Estimates, from a fitted model

Columns: ML-estimated band gap [eV]; ML-estimated static dielectric constant; ML-estimated enthalpy of formation [eV/atom]; ML-estimated modulus of rigidity [GPa]
Cd₃Ge₃Hg₂K₂Se₁₂ | 2.02 11.6 -0.60 12.4
Na₀.₃Ag₀.₇YTe₄O₁₀ | 3.34 15.9 -1.59 23.5
Bi₂K₃I₆Br₃ | 1.99 13.6 -1.04 6.8
PbCSeNCl | 3.07 18.6 -0.22 11.7
N₀.₆O₀.₄ | 3.66 3.78 0.28 4.77
Sn₅Cs₄Sb₈Se₂₄ | 1.29 29.6 -0.51 11.4
Cu1.5Ag0.5HgSnS4 | 0.93 14.3 -0.37 21.9
CoBiS | 0.14 33.3 -0.31 52
WS₁.₈₅O₀.₁₅ | 2.04 11.3 -0.91 43.7
Sr0.2Ba0.8CuSeF | 2.93 12.1 -2.22 27.5
Dy₃Re₀.₉₄Os₀.₀₆O₇ | 1.15 18.8 -3.24 76
ZnTa₂S₆ | 1.08 28.8 -1.02 23.6
CdCu2(PSe3)2 | 1.80 11.7 -0.29 15.9
Zn2NF | 3.28 10.1 -1.15 40.7
SbS | 1.29 61 -0.27 15.5
NiC₀.₉₇S₀.₉₅₂N₀.₉₅₂Br₀.₀₃ | 2.18 7.2 0.05 21.3
Br₆Pb₄S₀.₁₅Se₀.₈₅ (Imm2) | 2.62 38.5 -0.86 9.6
Al₀.₀₅AsGa₀.₉₅ | 1.48 12.8 -0.42 45.6
Bi₀.₈₅Sb₀.₁₅F₃ | 4.21 33.0 -2.36 23.8
RuMnO₄ | 0.34 21.2 -1.46 92
Cu₂ZnSn₀.₇₅Ge₀.₂₅S₄ | 1.60 10.5 -0.58 30.8
Rb2SnBr5.35I0.65 (Fm-3m) | 2.22 8.2 -1.38 6.3
Br2.28CH5I0.72N2Sn | 2.22 6.8 -0.38 5.7
Ca₂O₃ | 4.77 10.0 -2.68 57